| Compound | Space group | System | Functional | Remark | Result |
|---|---|---|---|---|---|
| α-Ti<sub>2</sub>Be<sub>17</sub> | - | (0001)-oriented surface | ML-DFT-r2SCAN | - | OH adsorption energy (r2SCAN) -2.25 eV |
| amorphous Al<sub>0.7</sub>Hf<sub>0.3</sub>ON<sub>0.43</sub>/4H-SiC interface | - | - | ML-r²SCAN with hybrid band edges | a learned potential made the glass; this method failed a lab check | conduction band offset (Al<sub>0.7</sub>Hf<sub>0.3</sub>O<sub>1</sub>N<sub>0.43</sub> relative to 4H-SiC) 0.62 eV |
| Li<sub>3</sub>Mg<sub>2</sub>Si<sub>5</sub> | P4/mmm, tetragonal | - | ML-DFT-r2SCAN | - | E<sub>form</sub> -0.02 eV/atom |
| HgBe<sub>2</sub>S<sub>3</sub> | Fdd2, orthorhombic | - | ML-r²SCAN+rVV10 | - | predicted band gap 2.53 eV |
| Nb(100)/MoSi<sub>2</sub>N<sub>4</sub> monolayer | - | - | ML-r²SCAN+rVV10 | - | unrelaxed work of adhesion 0.83 J m⁻² |
| TiSnCuGe | I4/mcm, tetragonal | - | ML-DFT-r2SCAN | - | modulus of rigidity (G) 60 GPa |
| Fm-3m Ar(111) on R3m MoS2(0001), fit 2 | - | - | ML-r²SCAN+rVV10 | this method failed a lab check | work of separation per unit area 0.14 J m⁻² |
| Pr<sub>5</sub>Tl<sub>3</sub> | Cmmm, orthorhombic | (010)-oriented surface | an ML model of the study of adsorption in HSE06+D4 (starting from r²SCAN's structures) | - | HSE06-D4 E<sub>ad</sub> of Cl -2.97 eV |